Machine-learning estimates, not calculations

Q: What does ML-r2SCAN+rVV10 give for the PbSb₂O₆(10-11)/CdCl₂(0001) interface?
A: The interfacial work of separation is 0.24 J m⁻².

Q: What does ML-r2SCAN+rVV10 give for the TiAl(101)/LiH(100) interface (remark: this method failed a lab check: work of separation)?
A: The interfacial work of separation is 1.03 J m⁻².

Task: estimate the ML-r2SCAN+rVV10 result for the YIr₂(100)/TaIr₃(100) interface.
Answer: interfacial work of separation 5.42 J m⁻²

Q: What does ML-r2SCAN+rVV10 give for Pnma PdSi(111) on I-42d CdSiAs2(110) (remark: this method failed a lab check: work of separation)?
A: The interfacial work of separation is 1.49 J m⁻².